Output of a DFT surrogate for real and hypothetical materials (not calculations)

When an InAs/CdₓMg₁₋ₓS (x = 0.625) heterostructure, coherently strained to (110)-oriented InAs is calculated with ML-HSE06 + SOC (remark: this method failed a lab check), the VBO (InAs − Cd₀.₆₂₅Mg₀.₃₇₅S) is 1.48 eV.